These notes report only estimates from a machine-learned model of what the named methods would give, not calculations or measurements. Some random noise has been added.

Using surrogate DFT-HSE06, we find that the pair binding energy (neutral pair from neutral constituents, energy cost of separating the pair) for the S_Ge-La_Ge associate in Ge is 3.1 eV.
The predicted E_b (> 0 is attractive) for neutral pair from neutral constituents for the Br-Ga pair (Br_Si–Ga_Si) in silicon-I, using surrogate DFT-HSE06, is 2.1 eV.
Evaluating the binding energy (positive if they attract) (between neutral defects) for the Sc_Si-Sr_Si associate in Si (silicon) with surrogate DFT-HSE06 gives about 2.9 eV.
The table lists the surrogate DFT-HSE06 binding energy (positive if they attract) (between neutral defects) for the W_Si–Pd_Si complex in zinc-blende Si0.5Ge0.5 (compositionally ordered alloy) as 0.8 eV.
